Predictions of a model fitted to DFT for known or invented materials (not first-principles results)

ML-r²SCAN gives monoclinic Mg4SnSe6 (Cc, no. 9) a me* of 0.30 mₑ. ML-r²SCAN gives monoclinic Lu7InTa8O32 (C2, no. 5) a me* of 3.7 mₑ. ML-r²SCAN predicts that triclinic P4S10 (P-1, no. 2) has a me* of 1.87 mₑ. ML-r²SCAN predicts that monoclinic KRbLi2Si2Ge2O10 (C2/c, no. 15) has a me* of 0.52 mₑ. ML-r²SCAN predicts that cubic Sr14Zn4Fe12O35 (F23, no. 196) has a me* of 1.71 mₑ. ML-r²SCAN gives tetragonal KIF4 (I4/mcm, no. 140) a me* of 1.15 mₑ. ML-r2SCAN+rVV10 gives orthorhombic Sr2H2IN3 (Cmc21, no. 36) a me* of 0.55 mₑ. ML-r²SCAN gives monoclinic NaKTl2O2 (Cm, no. 8) a me* of 0.47 mₑ. ML-r2SCAN+rVV10 predicts that monoclinic Hg2ReO5(OH) (Cm, no. 8) has a me* of 0.92 mₑ. ML-r²SCAN predicts that Ba3Ga3TaSi2O14 (P321) has a me* of 0.65 mₑ. ML-r2SCAN+rVV10 gives Hf3H6BrN3O4 (Cmc21) a me* of 1.96 mₑ. ML-r²SCAN gives monoclinic Nd2CaTiO6 (P21/c, no. 14) a me* of 2.8 mₑ. ML-r2SCAN+rVV10, without spin-orbit coupling gives RbKS (F-43m) a me* of 0.35 mₑ. ML-r2SCAN+rVV10 predicts that triclinic N16H48Si8 (P-1, no. 2) has a me* of 0.85 mₑ. ML-r²SCAN gives rhombohedral BiMg2ScO6 (R3, no. 146) a me* of 0.62 mₑ. ML-r2SCAN+rVV10 predicts that monoclinic CsI4 (P21/c, no. 14) has a me* of 3.1 mₑ. ML-r²SCAN gives cubic Ag3PO4 (P-43m, no. 215) a me* of 0.39 mₑ. ML-r²SCAN gives tetragonal LiAgGa2Se4 (I-4, no. 82) a me* of 0.182 mₑ. ML-r²SCAN gives LiAl2O4H (R-3m) a me* of 0.52 mₑ. ML-r2SCAN+rVV10 predicts that C6H6N2O5 (P-1) has a me* of 5.6 mₑ. ML-r²SCAN gives K5OsO6 (C2/m) a me* of 5.7 mₑ. ML-r2SCAN, without spin-orbit coupling, over all directions predicts that GeS2 (P-1) has a me* of 0.74 mₑ. ML-r2SCAN+U gives CuTa2O6 (P21/c) a me* of 7.6 mₑ. ML-r²SCAN gives CsHoBeF6 (P21/m) a me* of 0.57 mₑ.